Task: estimate the ML-r²SCAN+rVV10 result for In1 S1 Se2 [P-42_1m] (at 300 K).
Answer: isotopically pure κph 1.8 W m⁻¹ K⁻¹

Task: estimate the ML-r²SCAN result for Ba5Zr6Ga4Si4Pd3 [Pmmm].
Answer: shear modulus 30 GPa

Q: What does ML-r²SCAN+rVV10 on a learned potential's paths give for Te migration by the vacancy mechanism in PbMnTe2 [P4/mmm] (charge: -2, path: the easiest)?
A: The migration barrier Em is 1.1 eV.

Task: estimate the ML-r²SCAN+rVV10 result for ZrO2 (210) (polar orthorhombic hafnia type) covered by Rh (111) (remark: this method failed a lab check).
Answer: W_sep 1.5 J/m^2

Task: estimate the ML-r²SCAN+rVV10 with HSE06 band edges result for lithium metasilicate-type Li2SiO3 (100) covered by Rh (001).
Answer: Schottky barrier to the conduction band 3.4 eV

Task: estimate the ML-r²SCAN result for Ba1 Ce1 H3 Te1 [P-6m2].
Answer: enthalpy of formation -1.1 eV atom⁻¹

Task: estimate the ML-r²SCAN with HSE06's shift result for amorphous Ti91Sr9 oxynitride with 26% N (remark: a learned potential made the glass; this method failed a lab check).
Answer: predicted optical band gap Eg from the Tauc plot 3.3 eV

Task: estimate the ML-r²SCAN+rVV10 with HSE06 band edges result for hexagonal Mg (0001) on a cubic SnF3 (100) substrate (remark: this method failed a lab check).
Answer: Schottky barrier to the conduction band 0.5 eV

Task: estimate the ML-r²SCAN result for Zr5VMn4 [P4/mmm].
Answer: Drude plasma energy ħΩ_p 3.1 eV

Task: estimate the ML-r²SCAN result for Bi3 In1 S6 [Pmmn].
Answer: lattice contribution to the thermal conductivity at 300 K (directional average, single isotope per element, r2SCAN + BTE) 1.1 W m⁻¹ K⁻¹

Task: estimate the ML-r²SCAN with hybrid band edges result for a Ta0.7Ga0.3O1.34N0.57/4H-SiC stack (remark: a learned potential made the glass; this method failed a lab check).
Answer: ΔEc (insulator minus the semiconductor) -0.1 eV

Task: estimate the ML-r²SCAN result for As1 Fe1 Mg1 O5 [P2_1/c].
Answer: shear modulus 51 GPa

Q: What does an ML model of a dielectric-dependent hybrid + spin-orbit coupling give for the interface of β-Al0.5Ga1.5O3 with β-Al0.25In0.25Ga1.5O3 grown on β-Al0.75Ga1.25O3(001) (remark: this method failed a lab check)?
A: The conduction band discontinuity ΔEc (positive if higher in the second layer) is -0.4 eV.

Task: estimate the ML-HSE06 result for As1 La2 O8 V1 [I-4m2].
Answer: ion-clamped dielectric constant 3.4

Task: estimate the ML-r²SCAN+rVV10 result for Pb1 Pt1 S3 [Pnma].
Answer: shear modulus 25 GPa

Task: estimate the ML-r²SCAN with hybrid band edges result for a Rh2O3/GaN stack (remark: a learned potential made the glass; this method failed a lab check).
Answer: ΔEc (insulator minus the semiconductor) 0.5 eV